Approximate values from a learned model for known or invented materials:

| Compound | Space group | Functional | Least unscreened plasma energy over polarisations [eV] |
|---|---|---|---|
| La2CoAl4Si2 | I4/mmm | ML-DFT (r2SCAN) | 1.65 |